The (01-12) surface of Na4In3GaO8 (R-3m) was studied in ML-r2SCAN, where its γ_surf equals 0.83 J/m². Within ML-r2SCAN+rVV10, amorphous Si33As3Sb40Te24 (remark: a learned potential made the glass) is found to have a volumetric mass density of 5.03 g/cm3. Within ML-r2SCAN+rVV10, Bi(0001) deposited on LaAlO3(10−14) (remark: this method failed a lab check) is found to have a W_sep of 0.39 J/m². Si on Ga's site in InGa3N4 (Cm) was studied in an ML model of the study of a defect (r2SCAN, against HSE06's band edges, with one trapped carrier's self-interaction removed) (remark: further charges may be stable), where its defect formation energy at mid-gap under the most favorable growth conditions equals -0.64 eV. Within ML-r2SCAN+rVV10, CrO48Zr11 (No. 5) is found to have a ΔH_f of -2.05 eV per atom. Ru6Si5V (No. 65) was studied in ML-r2SCAN, where its ω_p equals 2.85 eV. Within ML-r2SCAN, AlInO5Zn2 (No. 8) is found to have a K_0 of 164 GPa. The (0001) face of LiNi2 (No. 164) was studied in ML-r2SCAN+rVV10, where its workfunction equals 3.23 eV.